Within ML-DFT-r2SCAN, tetragonal Ca2Ir3Ga4Sb (P-4m2) is found to have a wavelength (dip in reflectance) of 564 nm.
Within ML-DFT-r2SCAN, monoclinic CaSn2 (C2/m) is found to have a bulk over shear modulus of 2.11.
Within ML-DFT-r2SCAN, Mg7In2Sr (P3m1) is found to have a permittivity at 633 nm (ε2) of 31.3.
Within ML-r²SCAN+rVV10, tetragonal CaCoBi2 (P4/nmm) is found to have a lowest plasmon of 14.5 eV.
Within ML-r²SCAN+rVV10, tetragonal CdIn3I2Br6 (P-42m) is found to have a formation energy with spin-orbit coupling of -0.78 eV/atom.
The (101) surface of TcOF (P4/nmm) was studied in ML-DFT-r2SCAN, where its predicted gap at face equals 0.53 eV.
Within ML-r²SCAN+rVV10, C16H12IN3S (P-1) is found to have a distance to the next valence band of 0.038 eV.
Within ML-DFT-r2SCAN, Sn3Bi (Imm2) is found to have an interband ε2 (3 eV) of 8.3.